Machine-learning estimates for real and hypothetical materials:

With ML-r2SCAN with hybrid band edges, we obtain for a film of a-Zr₀.₈Hf₀.₂Se₁.₂₂N₀.₅₂ on Ge (remark: a learned potential made the glass; this method failed a lab check) an electron barrier of 1.2 eV.
Calculations on a film of a-AlTaO₄ on 4H-SiC with ML-r2SCAN with hybrid band edges (remark: a learned potential made the glass; this method failed a lab check) yield an electron barrier of 0.6 eV.